Estimated by a model fitted to DFT

- CoSi(100) deposited on Pt(100): estimated r²SCAN+rVV10 work of separation (WoS) 4.31 J/m²
- P63mc MoN(11-20) on P42/mnm TaO2(101): estimated r²SCAN+rVV10 work of separation (WoS) 3.5 J/m²
- WC(10-10) deposited on Ta3Al2C(100): estimated r²SCAN+rVV10 work of separation (WoS) 4.2 J/m²
- NbO(100) deposited on LuRh2(110): estimated r²SCAN+rVV10 work of separation (WoS) 3.85 J/m²
- YIr2(100) deposited on NaMgF3(010): estimated r²SCAN+rVV10 (remark: this method failed a lab check: work of separation) work of separation (WoS) 1.26 J/m²
- Al3Sc(111) on Ti-ended Ti3AlC2(0001) (312 MAX structure): estimated r²SCAN+rVV10 (remark: this method has passed no lab check, and failed one on pairs that react) interfacial cleavage energy 3.59 J/m²
- P63/mmc ScAl3C3(0001) on P63/mmc CaIn2P2(0001): estimated r²SCAN+rVV10 work of separation (WoS) 1.44 J/m²
- PtSi(011) deposited on Cs2P3(111): estimated r²SCAN+rVV10 (remark: this method failed a lab check: work of separation) work of separation (WoS) 0.8 J/m²